Surrogate-model predictions

Calculations on the Rh(001)–rock salt-structured NaCl(001) interface with ML-predicted r2SCAN+rVV10 (remark: this method failed a lab check: a work of adhesion's change between two substrates) yield a separation work of 0.6 J/m2.

With ML-predicted r2SCAN+rVV10, we obtain for tetragonal TiAl3(112) deposited on perovskite YScO3(100) (remark: this method failed a lab check: work of separation) an ideal work of separation (W_sep) of 1.52 J/m2.

Calculations on cubic Ca(111) deposited on tetragonal SrWO4(112) with ML-predicted r2SCAN+rVV10 (remark: this method failed a lab check: work of separation) yield an ideal work of separation (W_sep) of 1.23 J/m2.

Calculations on R-3m Sb(0001) on Cmcm ScGe2(021) with ML-predicted r2SCAN+rVV10 yield an ideal work of separation (W_sep) of 0.75 J/m2.